# Learned estimates of DFT results for possibly hypothetical materials (not simulated directly)

| Compound | Symmetry | Method | Formation energy per atom [eV atom⁻¹] |
|---|---|---|---|
| Cu₃IrNi | P3m1 | ML-r²SCAN+rVV10 | 0.05 |
| Pd₄SnTe₅ | C2/m | ML-r²SCAN+rVV10 | -0.33 |
| Mo₅N₄ | P3m1 | ML-DFT (r2SCAN) | -0.47 |
| BiGaTa₃ | Cmmm | ML-DFT (r2SCAN) | -0.06 |
| GaMoNb₃O₃ | Pm | ML-hybrid DFT (HSE06) | -1.53 |
| Cd₂Se₈Si₃ | P4̄ | ML-r²SCAN+rVV10 | -0.55 |
| BiC₂NaO₆ | Pmc2₁ | ML-DFT (r2SCAN) | -1.59 |
| CoGe₃Mn₂O₁₂Si₂Zn | Pnma | ML-DFT (r2SCAN) | -2.01 |
| AlCd₂NaSe₄ | I4̄2m | ML-DFT (r2SCAN) | -0.97 |
| AlAt₅Y₄ | C2/m | ML-r²SCAN+rVV10 | -1.04 |
| S₂₅Ti₂₄ | C2 | ML-DFT (r2SCAN) | -1.62 |
| Se₂Y | C2/m | ML-r²SCAN+rVV10 | -1.81 |